Estimates for ideal, clean interfaces

| Compound | Theory | Remark | Result |
|---|---|---|---|
| Fm-3m Ni(100) on I4/mmm NbGa3(001) | surrogate r²SCAN+rVV10 | - | work per unit area to separate the interface into two free surfaces 4.24 J m-2 |
| cubic Si(110) on cubic MgS(100) | surrogate r²SCAN+rVV10 | - | work per unit area to separate the interface into two free surfaces 0.61 J m-2 |
| cubic YB$_{12}$(110) on hexagonal MgB$_{2}$(10$\bar{1}$1) | surrogate r²SCAN+rVV10 | - | work per unit area to separate the interface into two free surfaces 3.21 J m-2 |
| hexagonal Mg(0001) on hexagonal Pd$_{2}$Si(0001) | surrogate r²SCAN+rVV10 | - | work per unit area to separate the interface into two free surfaces 2.65 J m-2 |
| orthorhombic CaSO$_{4}$(010) on cubic BeS(100) | surrogate r²SCAN+rVV10 | - | work per unit area to separate the interface into two free surfaces 0.71 J m-2 |
| cubic MgAg(100) on tetragonal Y$_{2}$BiO$_{2}$(101) | surrogate r²SCAN+rVV10 | - | work per unit area to separate the interface into two free surfaces 1.24 J m-2 |
| Pm-3n Mo3Si(110) on R3m BaTiO3(11-20) | surrogate r²SCAN+rVV10 | this method failed a lab check: work of separation | work per unit area to separate the interface into two free surfaces 1.9 J m-2 |
| tetragonal Pt$_{3}$Ge(211) on fcc Pd(100) | surrogate r²SCAN+rVV10 | - | work per unit area to separate the interface into two free surfaces 3.57 J m-2 |
| P63/mmc Ti3Al(10-10) on Fm-3m Co(110) | surrogate r²SCAN+rVV10 | - | work per unit area to separate the interface into two free surfaces 4.71 J m-2 |
| orthorhombic ZrSi(001) on α-BiTaO$_{4}$(010) | surrogate r²SCAN+rVV10 | this method failed a lab check: work of separation | work per unit area to separate the interface into two free surfaces 1.63 J m-2 |
| hexagonal Dy(10$\bar{1}$0) on cubic SrO(100) | surrogate r²SCAN+rVV10 | this method failed a lab check: work of separation | work per unit area to separate the interface into two free surfaces 1.23 J m-2 |
| Pnma Ca2Sn(001) on Pnma YFeO3(100) | surrogate r²SCAN+rVV10 | - | work per unit area to separate the interface into two free surfaces 2.04 J m-2 |
| tetragonal ZrSiSe(001) on orthorhombic IrSi(011) | surrogate r²SCAN+rVV10 | - | work per unit area to separate the interface into two free surfaces 0.7 J m-2 |
| rhombohedral Sb(0001) on cubic Nb$_{3}$Sn(100) | surrogate r²SCAN+rVV10 | - | work per unit area to separate the interface into two free surfaces 2.11 J m-2 |
| hexagonal Ti$_{2}$AlC(0001) on rhombohedral Ga$_{2}$O$_{3}$(01$\bar{1}$2) | surrogate r²SCAN+rVV10 | this method failed a lab check: work of separation | work per unit area to separate the interface into two free surfaces 4.19 J m-2 |
| ζ-Fe2N-structured W$_{2}$C(111) with a W(110) overlayer | surrogate r²SCAN+rVV10 | this method has passed no lab check, and failed one on pairs that react | reversible work per unit area to separate the interface into two free surfaces 4.83 J m-2 |